Properties predicted by machine learning for possibly hypothetical materials (not calculations):

| compound | space group | theory | G [GPa] |
|---|---|---|---|
| trigonal Tl<sub>3</sub>Ge<sub>3</sub>S<sub>2</sub> | P-3m1, no. 164 | ML-r2SCAN+rVV10 | 17 |
| monoclinic CsLiMgZr<sub>2</sub>Se<sub>6</sub> | C2/c, no. 15 | ML-r2SCAN+rVV10 | 19 |
| Ca5Ga2 | Ibam | ML-DFT (r2SCAN) | 20 |
| LaSc2O4 | Cmcm | ML-DFT (r2SCAN) | 88 |
| rhombohedral gadolinium zirconium scandium carbide (GdZrSc<sub>3</sub>C<sub>4</sub>) | R-3m, no. 166 | ML-DFT (r2SCAN) | 80 |
| orthorhombic neodymium(III) selenide (Nd<sub>2</sub>Se<sub>3</sub>) | Pnma, no. 62 | ML-DFT (r2SCAN) | 34 |
| tetragonal hafnium gallium germanide (Hf<sub>5</sub>Ga<sub>2</sub>Ge) | I4/mcm, no. 140 | ML-DFT (r2SCAN) | 71 |
| Ni3S4 | Fd-3m | ML-DFT (r2SCAN) | 48 |